| Crystal | Space group | Method | Remark | Predicted VBM–CBM gap [eV] |
|---|---|---|---|---|
| Mg3AlN3 | P2/m, monoclinic | ML-HSE | - | 3.2 |
| KTa(AsO4)2 | C2/m, monoclinic | ML-HSE | - | 4.8 |
| Ba2NdFe3O8 | P4/mmm | ML-HSE | 4f levels left out | 2.6 |
| Cu2CdSiS4 | Pnma, orthorhombic | ML-GW (G0W0@r2SCAN) | - | 1.9 |
| K2CoH6 | Fm-3m, cubic | ML-HSE | - | 2.5 |
| C20H12O5W | P-1, triclinic | ML-HSE | - | 3.0 |
| KBaY(BO3)2 | R3m | ML-HSE | - | 5.6 |
| Nb3PdIBr3Cl3 | Cm, monoclinic | ML-DD-r2SCANH with spin-orbit coupling | - | 1.5 |
| RhBi3O8 | Cm, monoclinic | ML-HSE | - | 0.6 |
| ordered Mg0.8Cd0.2Se | Cmc21, orthorhombic | ML-HSE | - | 3.2 |
| YBi3Si3Se3S9 | R3c | ML-HSE | - | 2.5 |
| AgUF6 | R-3 | ML-HSE | - | 3.7 |
| K6MgCl8 | Fm-3m, cubic | ML-HSE | - | 6.4 |
| TlTm3O6 | Ibca | ML-DD-RSH-CAM | 4f levels left out | 4.3 |
| Cs2GeOSeS | C2/m | ML-HSE | - | 3.7 |
| Rb3Ca3Ga2P3S15 | P-3m1, trigonal | ML-G0W0 with spin-orbit coupling | - | 3.7 |
| Rb5Hf5As5Se3O2 | P-1, triclinic | ML-HSE | - | 1.0 |
| La2CoSb3 | P4/nmm, tetragonal | ML-HSE | - | 0.0 |
| ordered Na0.125Li1.875O | R3m, rhombohedral | ML-HSE | - | 6.0 |
| Mn(CH6N4S)2(SCN)2 | P-1, triclinic | ML-HSE | - | 3.5 |
| In3Sn | P63/mmc, hexagonal | ML-HSE | - | 0.0 |
| Cs2TeO3 | P321, trigonal | ML-HSE | - | 4.8 |
| Cu3Sn6C4O10F28 | C2/m | ML-HSE | - | 3.1 |
| Zn2In2Ag2Se3S3 | P21 | an ML model of an optimally tuned hybrid with spin-orbit coupling | - | 2.0 |
| Ag2MgSiS4 | P-42m | ML-HSE | - | 2.5 |
| Hf3MoN6 | Cmc21, orthorhombic | ML-HSE | - | 2.4 |
| ErCuAs | F-43m, cubic | ML-HSE | 4f levels left out | 0.0 |
| Mg2ZnF6 | P-31m, trigonal | ML-HSE | - | 8.1 |
| AgBe2InS4 | I-42m, tetragonal | ML-GW (G0W0@r2SCAN) | - | 3.3 |
| C34H20F4O2 | P-1, triclinic | ML-DD-RSH-CAM | - | 4.6 |
| CI4 | Pbcn, orthorhombic | ML-HSE | - | 2.6 |
| Rb3NpF7 | Cm, monoclinic | ML-HSE | - | 4.3 |